Predictions of a model fitted to DFT for materials that may not exist (not first-principles results)

crystal & symmetry & system & theory & vacuum work function [eV] \\
\hline
VTaB₄ & Pbam, no. 55 & (100) slab & ML-r²SCAN & 4.7 \\
In₆YLa & P4/mmm, no. 123 & (111) slab & ML-r²SCAN & 3.7 \\
V2Ni & I4/mcm & (310) surface & ML-r²SCAN & 4.2 \\
AlPt₅Zr & C2/m, no. 12 & (711) slab & ML-GGA-PBEsol & 5.1 \\
Ga₃Pt & Cmcm, no. 63 & (021) slab & ML-r²SCAN & 4.3 \\
V3Cr5Fe5Si3 & Cm & (010) surface & ML-GGA-PBEsol & 4.8 \\
InTe & Fm-3m, no. 225 & (331) slab & ML-r²SCAN & 4.4 \\
RhHf & Pnma, no. 62 & (211) slab & ML-LDA & 4.3 \\
Zn₂MgLu & Fm-3m, no. 225 & (110) slab & ML-r²SCAN & 4.0 \\
Al₃Cu₇Gd₂ & Cm, no. 8 & (010) slab & ML-r²SCAN & 4.0 \\
LaAu3Pt2 & P6/mmm & (20-21) surface & ML-r²SCAN & 4.2 \\
Au₃Ge₂ & P-1, no. 2 & (111) slab & ML-r²SCAN & 4.7 \\
IrMn₃Sc₂ & C2/m, no. 12 & (301) slab & ML-r²SCAN & 3.6 \\
Mg₅Ag₄As₆Ir₇ & Im-3m, no. 229 & (211) slab & ML-r²SCAN & 4.3 \\
ordered Sn₀.₅Ge₀.₅ & P6₃mc, no. 186 & (10-10) slab & ML-r²SCAN & 4.5 \\
MoMn₃C₃ & Cmcm, no. 63 & (001) slab & ML-GGA-PBEsol & 4.5 \\